Estimates, from a fitted model

For each compound: ML-estimated ion-clamped dielectric constant; ML-estimated formation enthalpy per atom [eV/atom]; ML-estimated linear thermal expansion coefficient [10⁻⁶/K]; ML-estimated band gap [eV]; ML-estimated Young's modulus [GPa]
Ca1 Cr2 O10 Ti3 | 5.8, -3.05, 9.1, 1.91, 269
Mn1 O4 Sm2 | 4.26, -3.30, 9.3, 3.15, 150
Mn1 O8 Rb1 W2 | 3.55, -2.23, 13.4, 2.53, 61
Ba1 F3 K1 | 2.02, -3.67, 24.6, 10.03, 49.2
As4 Li3 O16 Rh1 Sc2 | 3.32, -2.12, 9.6, 2.76, 114
Ba1 Co4 P12 | 18.5, -0.55, 8.8, 0.33, 248
Zn0.5Mg0.5Se | 4.96, -1.17, 6.5, 3.37, 57
AsS0.48O1.44 | 4.11, -1.09, 25.9, 3.65, 31.2
Sr2Cd2Fe12O22 | 5.3, -1.85, 9.1, 1.80, 163
Au1 F5 Mn1 | 3.26, -1.91, 18.9, 2.09, 35.4
tetragonal ZnSi0.3Ge0.7P2 (I-42d) | 9.7, -0.32, 6.1, 1.97, 132
Bi1 O3 Tb1 | 5.1, -2.53, 10.4, 2.84, 113
TlAgF2 | 3.82, -1.44, 25.9, 3.23, 28.1
CsZrVAsF7 | 2.57, -3.14, 16.2, 2.41, 51
Ag2ZnSnS0.58O3.42 | 5.0, -1.12, 8.7, 1.89, 63
Sn0.83V0.1504Mo0.0046S2 | 7.2, -0.54, 12.2, 1.66, 45.8